Properties predicted by machine learning for known or invented materials (not calculations).

compound & symmetry & theory & magnetization [T] \\
\hline
CrBPd$_{4}$Ga$_{2}$ & P4/mmm & ML-DFT-r2SCAN & 0.006 \\
CsCr$_{2}$TiO$_{8}$ (cesium chromium titanium oxide) & Pm & ML-r2SCAN+U & 0.048 \\
Sr$_{3}$MgBe$_{6}$CoF$_{23}$ & F222 & ML-r2SCAN+U & 0.112 \\
La$_{2}$NiPtTe$_{6}$ (lanthanum nickel platinum telluride) & P2$_{1}$/c & ML-r2SCAN+rVV10 & 0.010 \\
C$_{10}$H$_{10}$CoN$_{12}$O$_{2}$ & P2$_{1}$/c & ML-r2SCAN+rVV10 & 0.095 \\
BaCuVO$_{4}$F & C2/c & ML-DFT-r2SCAN & 0.003 \\
MgCrO$_{4}$ (magnesium chromium oxide) & I4$_{1}$md & ML-DFT-r2SCAN & 0.143 \\
Bi3Rh3Ni11 & Pn-3 & ML-DFT-r2SCAN & 0.335 \\